# Neural-network predictions for known or invented materials (not first-principles results)

With ML-r2SCAN+rVV10, we obtain for CdZn2Se3 (Cc) (remark: without LO-TO splitting) a highest phonon wavenumber at q = 0 (without LO–TO splitting) of 225 cm⁻¹. Calculations on ordered Rb0.5Na3.5PuSc3S8 (P2_1/c) with ML-r²SCAN yield a total (electronic + ionic) dielectric constant of 16. With ML-r²SCAN, we obtain for TlScW2O8 (P-3m1) a hole effective mass mh* of 3 mₑ. With ML-HSE06+D3, we obtain for MgP4O6Cl10 (P-1) an enthalpy of formation of -1.6 eV/atom.